Formula; Symmetry; System; Functional; Remark; Result
LuCuW₂O₈; No. 25; (001) face; ML-DFT (r2SCAN); -; surface formation energy 0.60 J/m^2
IrFe₂Pt₃; No. 123; -; ML-DFT (r2SCAN); -; E_f -0.22 eV/atom
amorphous Ba₀.₃₆Li₀.₃₁B₀.₂₆Bi₀.₀₇Ox; -; -; ML-DFT (r2SCAN); a learned potential made the glass; static dielectric constant 12.1
KPd₂S₃; No. 166; -; ML-r²SCAN+rVV10; -; effective mass of electrons 0.47 mₑ
C in Pt at 600 K; -; -; ML-DFT (r2SCAN); -; Gibbs free energy of grain boundary segregation -0.35 eV
Hf₆AuAl₂; No. 189; neutral gold vacancy, Au-rich regime; ML-DFT (r2SCAN); -; E_f 3.03 eV
In0.25Ga0.75Sb/AlSb on InAs(001); -; -; ML-HSE06 + spin-orbit coupling; this method failed a lab check; conduction band step from In₀.₂₅Ga₀.₇₅Sb to AlSb 0.49 eV
amorphous Si-B-Al-O-N (cation ratio Si:B:Al = 46:32:22, N/(N+O) = 0.5); -; -; ML-r²SCAN+rVV10; a learned potential made the glass; ΔE_f -1.89 eV/atom
YLaN2; R-3m; (10-17) surface, from the bulk band edges; ML-DFT (r2SCAN); -; VBM depth below vacuum 2.61 eV
amorphous Fe–Hf–B (37 at.% Fe, 31 at.% Hf and 32 at.% B); -; -; ML-DFT (r2SCAN); a learned potential made the glass; volumetric mass density 10.55 g/cm^3
a-Al₂O₃–ReRu interface; -; -; ML-DFT (r2SCAN); "a learned potential made the glass; this method failed a lab check"; Φ_m,eff 4.41 eV
amorphous Sc35Sb34Y31 oxide; -; -; ML-DFT (r2SCAN); a learned potential made the glass; estimated band gap E_g including band-tail states 3.48 eV
amorphous SnAlOx (Sn:Al = 85:15); -; -; ML-r²SCAN+rVV10; a learned potential made the glass; ΔE_f -1.91 eV/atom
Mn2FeC; Pnma; (011) surface; ML-DFT (r2SCAN); -; surface formation energy 2.02 J/m^2
amorphous Al64Na19P9Si8 oxide; -; -; ML-r²SCAN+rVV10; a learned potential made the glass; Young's modulus 94 GPa
solid solution of iodine in copper at a temperature of 450 K; -; -; ML-DFT (r2SCAN); -; Gibbs free energy of grain boundary segregation -1.31 eV
amorphous Si19Sb3Te58Se20; -; -; ML-r²SCAN+D3; a learned potential made the glass; formation energy E_f -0.06 eV/atom
Fd-3m MgAl2O4(100) on P-4m2 AlInAs2(001) [zincblende (100)], fit 3; -; -; ML-r²SCAN+rVV10 with HSE06 band edges; -; valence band step from AlInAs₂ to MgAl₂O₄ -3.65 eV
Sc₈CoAs₄Rh₃; No. 123; -; ML-DFT (r2SCAN); -; unscreened plasma frequency 3.10 eV
amorphous As–Sb–Te–S (33 at.% As, 13 at.% Sb, 37 at.% Te and 17 at.% S); -; -; ML-r²SCAN+D3; a learned potential made the glass; formation energy E_f 0.03 eV/atom
BaSnGe; No. 194; -; ML-DFT (r2SCAN); -; K_0 40.5 GPa
amorphous Sb56Ta44 oxynitride with 32% N; -; -; ML-hybrid DFT (HSE06); a learned potential made the glass; estimated band gap E_g including band-tail states 2.89 eV
Sn(101)/single-layer GaTe junction; -; -; ML-r²SCAN+rVV10; -; unrelaxed work of adhesion 0.30 J/m^2
BeAl2TeSe3; P1; Be vacancy; ML-DD-RSH-CAM; further charges may be stable; acceptor level (-/0) above E_v 0.94 eV